Estimates, from a fitted model

# ML-estimated bulk modulus [GPa]
Re<sub>2</sub>Sc<sub>2</sub>O<sub>7</sub>: 206
Cd<sub>0.9</sub>Zn<sub>0.1</sub>Se: 54
RuSb<sub>3</sub>: 103
gadolinium monoxide: 150
Si<sub>2</sub>W<sub>5</sub>: 307
Ta0.82W0.18B: 315
Zr3Pb0.63Sn0.27 (Pm-3n): 100
Cd<sub>0.34</sub>Hg<sub>0.66</sub>Te: 41.4
Au0.15Co0.015Ni0.135Te0.7: 49.5
TlAlTe2: 23.0
TiRe4Ni4O20: 91
AgLaO<sub>2</sub>: 94
trigonal Os<sub>4</sub>O<sub>5</sub> (P-3m1): 308
Na2Ce2TiGeC2O12: 91
In<sub>2</sub>Ti: 82
WPb<sub>5</sub>O<sub>8</sub>: 36.3